Machine-learning estimates, not calculations

Calculations on V2GaC(0001)/rubidium chloride (100) with ML-r²SCAN+rVV10 (remark: this method failed a lab check: work of separation) yield a W_sep of 0.45 J/m².

With ML-r²SCAN+rVV10, we obtain for RbErO2(0001)/zinc telluride (110) a W_sep of 0.22 J/m².

With ML-r²SCAN+rVV10, we obtain for lanthanum monoselenide (100)/Ti4O5(100) a W_sep of 1.34 J/m².

Calculations on HfIr3(100)/molybdenum diboride (10-14) with ML-r²SCAN+rVV10 yield a W_sep of 4.67 J/m².